# Estimates from a network trained on simulations for known or invented materials

[ML-r²SCAN+rVV10] (2 0 -1) monoclinic FrCs3Zn2H6I2 surface (C2/m, monoclinic), from the bulk band edges: ionization energy = 4.72 eV
[ML-r²SCAN+U] (1 0 -1) monoclinic MgTi2O4 surface (P2_1, monoclinic), from the bulk band edges: ionization energy = 3.43 eV